Al₂Cu₂Ca (P3̄, no. 147); ML-r2SCAN meta-GGA; predicted bandgap energy 0.00 eV
Au₂PdCa₅ (Pbam, no. 55); ML-r2SCAN meta-GGA; shear elastic modulus 16.4 GPa